Estimated by a model fitted to DFT

Within ML-predicted DFT (r2SCAN), Ag migration by the vacancy mechanism in NiSi in Pnma (orthorhombic, on Ni's site, paired with a vacancy of Ni) is found to have a migration barrier of 2.46 eV.